# A fitted model's guesses for materials that may not exist

Calculations on Y0.5Bi0.5ScO3/KTaO3 on BaSnO3(001) with an ML model of a dielectric-dependent hybrid+SOC (remark: this method failed a lab check) yield an E_c(second layer) - E_c(first layer) of -1.10 eV.

With an ML model of a dielectric-dependent hybrid+SOC, we obtain for the β-(AlxIn1−x)2O3 (x = 0.75)–β-(AlxGa1−x)2O3 (x = 0.375) heterointerface, strained to β-Ga2O3 (001) (remark: this method failed a lab check) an E_c(second layer) - E_c(first layer) of -0.17 eV.

With an ML model of a dielectric-dependent hybrid+SOC, we obtain for the LaScO3–LaAlxSc1−xO3 (x = 0.25) heterointerface, strained to LaGa0.5Y0.5O3 (001) (remark: this method failed a lab check) an E_c(second layer) - E_c(first layer) of 0.07 eV.

Calculations on KTaO3/Ba0.5Ca0.5TiO3 on Na0.5Ag0.5NbO3(001) with an ML model of a dielectric-dependent hybrid+SOC (remark: this method failed a lab check) yield an E_c(second layer) - E_c(first layer) of 0.00 eV.

Calculations on the LaxY1−xScO3 (x = 0.5)–LaScO3 heterointerface, strained to Sr0.5Pb0.5Ti0.75Ge0.25O3 (001) with an ML model of a dielectric-dependent hybrid+SOC (remark: this method failed a lab check) yield an E_c(second layer) - E_c(first layer) of -0.13 eV.

Calculations on the KNbO3–KTaxNb1−xO3 (x = 0.5) heterointerface, strained to K0.5Na0.5NbO3 (001) with an ML model of a dielectric-dependent hybrid+SOC (remark: this method failed a lab check) yield an E_c(second layer) - E_c(first layer) of 0.29 eV.

With an ML model of a dielectric-dependent hybrid+SOC, we obtain for the β-(InxGa1−x)2O3 (x = 0.25)–β-(AlxGa1−x)2O3 (x = 0.125) heterointerface, strained to β-Al1.25Ga0.75O3 (−201) (remark: this method failed a lab check) an E_c(second layer) - E_c(first layer) of 0.51 eV.

Calculations on the KTaxSb1−xO3 (x = 0.5)–BiAlO3 heterointerface, strained to LaGaO3 (001) with an ML model of a dielectric-dependent hybrid+SOC (remark: this method failed a lab check) yield an E_c(second layer) - E_c(first layer) of -1.55 eV.

Calculations on the PbZrxTi1−xO3 (x = 0.25)–NaSbO3 heterointerface, strained to SrTiO3 (001) with an ML model of a dielectric-dependent hybrid+SOC (remark: this method failed a lab check) yield an E_c(second layer) - E_c(first layer) of -1.04 eV.

With an ML model of a dielectric-dependent hybrid+SOC, we obtain for β-AlIn0.25Ga0.75O3/β-Al1.25In0.25Ga0.5O3 on β-In0.25Ga1.75O3(−201) (remark: this method failed a lab check) an E_c(second layer) - E_c(first layer) of 0.13 eV.

With an ML model of a dielectric-dependent hybrid+SOC, we obtain for the KTaO3–NaSbO3 heterointerface, strained to KNbO3 (001) (remark: this method failed a lab check) an E_c(second layer) - E_c(first layer) of -1.35 eV.

Calculations on K0.5Ag0.5Ta0.5Nb0.5O3/YScO3 on NaTa0.25Sb0.75O3(001) with an ML model of a dielectric-dependent hybrid+SOC (remark: this method failed a lab check) yield an E_c(second layer) - E_c(first layer) of 3.50 eV.

With an ML model of a dielectric-dependent hybrid+SOC, we obtain for the SrHfO3–NaSbO3 heterointerface, strained to BiScO3 (001) (remark: this method failed a lab check) an E_c(second layer) - E_c(first layer) of -3.73 eV.

With an ML model of a dielectric-dependent hybrid+SOC, we obtain for the Ba0.5Pb0.5Zr0.25Ti0.75O3–LaxBi1−xScO3 (x = 0.5) heterointerface, strained to SrTiO3 (001) (remark: this method failed a lab check) an E_c(second layer) - E_c(first layer) of 1.30 eV.

Calculations on the SrHfxTi1−xO3 (x = 0.5)–LaAlxIn1−xO3 (x = 0.75) heterointerface, strained to LaAl0.75In0.25O3 (001) with an ML model of a dielectric-dependent hybrid+SOC (remark: this method failed a lab check) yield an E_c(second layer) - E_c(first layer) of 1.54 eV.

Calculations on PbHfO3/AgSbO3 on NaNbO3(001) with an ML model of a dielectric-dependent hybrid+SOC (remark: this method failed a lab check) yield an E_c(second layer) - E_c(first layer) of -2.28 eV.